# Learned estimates of DFT results

At the ML-r²SCAN level, PdNi7Mn4La4 (space group P4mm, #99) shows a hyperbolic bandwidth of 0.000 eV. According to ML-r²SCAN, Ni4Ba2SbP3 (space group P-4m2, #115) has an ε_2^inter(5 eV) of 8.00. According to ML-r²SCAN+rVV10 shifted to the HSE06 gap, Ga2InRbCl8 (space group P-3, #147) has a long-wavelength limit of the optical refractive index n_∞ of 1.77. At the ML-r²SCAN+rVV10 level, La2Y6Sb5Te2Pd (space group P4mm, #99) shows an elastic modulus c44 of 23.9 GPa. According to ML-r²SCAN+rVV10 and r²SCAN, SnCa3Po4 (space group P4/mmm, #123) has a stabilisation energy of the electron polaron of 7 meV. According to ML-r²SCAN, the (311) surface plane of CdS (space group Fm-3m, #225) has a predicted surface electronic gap of 0.57 eV. According to ML-r²SCAN, HfRuFe2 (space group Fm-3m) has a lowest plasmon frequency of 12.8 eV. According to ML-r²SCAN+rVV10, La2SrSe3 (space group Immm, #71) has a cohesive energy including spin-orbit coupling of 5.33 eV per atom.